Throughout this document, values are a machine-learned model's estimates of what the named functional would produce, not calculations or measurements. Some random noise has been added.

For interstitial Cr next to interstitial Na in diamond-cubic Ge (Fd-3m), we find the estimated HSE binding energy (positive if they attract) (between neutral defects) to be 1.0 eV.
Estimated pairing energy (isolated defects minus complex) for neutral pair from neutral constituents for the Sc_Si-Mn_i complex in diamond cubic Si (estimated HSE): 2.2 eV.
Estimated r²SCAN+rVV10 | the In(101)-on-ZnO(10-10) interface carrying 4.3 atoms of oxygen per square nanometre (remark: this method failed a lab check: a work of adhesion's change between two substrates) | separation energy per unit area (after relaxation, impurity kept on the side that minimizes the energy) | 1.50 J/m2
The predicted minimum segregation energy (interface minus semiconductor interior, at the most favourable site) for an interface between Mo3Si and Si(110) containing a single nitrogen interstitial (remark: an idealized interface), using estimated r²SCAN, is -1.5 eV.
The estimated HSE prediction for the total binding energy (neutral cluster relative to all its separate neutral parts, positive if bound) of the vacancy-dopant cluster Te3V in diamond cubic Si (Fd-3m) is about 8.2 eV.
Estimated work of separation (relaxed, with the impurity staying on whichever surface gives the lower energy) for Ni(111) on AlN(10-10) with phosphorus at 0.58 monolayer coverage where the two meet (remark: this method failed its lab check) (estimated r²SCAN+rVV10): 1.3 J/m2.
Question: For nitrogen at an interstitial site at the interface of a-TaYO4 on Si(100) (remark: an idealized interface; a learned potential made the glass), what is the segregation energy (minimum dopant energy over interface sites minus its energy within the semiconductor) in estimated r²SCAN? Answer: -1.0 eV.
Checked the estimated HSE binding energy (> 0 is attractive) for neutral pair from neutral constituents for the vacancy-Al pair (V_Te–Alᵢ) in cadmium(II) telluride (CdTe) and got 1.7 eV.
If you need the binding energy (positive if they attract) (between neutral defects) for a Se-on-O substitution adjacent to a H interstitial defect in C-type Sc2O3, estimated HSE gives about 0.34 eV.
Density functional theory with estimated r²SCAN+rVV10 puts the relaxed separation energy per unit area for Ir(001) on rutile-structured TiO2(100) with nitrogen at an areal density of 4.9 nm^-2 where the two meet (remark: this method failed a lab check: a work of adhesion's change between two substrates) at 1.16 J/m2.
